According to ML-r²SCAN+rVV10, Pmmn TaNi3(001) on P-3m1 Tm2O2S(01-11) (remark: this method failed a lab check) has a work of separation per unit area of 1.64 J m⁻². According to ML-HSE06 hybrid DFT, trigonal Ba<sub>3</sub>Al<sub>4</sub>V<sub>10</sub>O<sub>34</sub> (#145) has a predicted band gap of 4.50 eV. According to ML-HSE06 hybrid DFT, the (310) face of monoclinic Na<sub>2</sub>(SH)(SeH) (#15) (from the bulk band edges) has an ionization potential (IP) of 5.58 eV. According to ML-r²SCAN+rVV10 with HSE06 band edges, orthorhombic MgB<sub>4</sub> (101)/orthorhombic BaB<sub>2</sub>Se<sub>6</sub> (001) has a valence-band edge of MgB<sub>4</sub> above that of BaB<sub>2</sub>Se<sub>6</sub> of 1.86 eV. At the ML-r²SCAN+rVV10 level, the ML GaS/Ca<sub>2</sub>N interface shows an unrelaxed work of separation W<sub>sep</sub> of 1.38 J m⁻². According to ML-HSE06 hybrid DFT, monoclinic Cs<sub>3</sub>LaF<sub>6</sub> (#12) has a predicted band gap of 7.73 eV. According to ML-r²SCAN, quasi-harmonic to first order, tetragonal Mo<sub>7</sub>Ir<sub>3</sub> (#139) has an average linear CTE at room temperature (r2SCAN) of 6.5 ppm/°C. According to ML-r2SCAN meta-GGA, the (10-11) surface of Fe3In (P63/mmc) has an electron work function of 4.19 eV.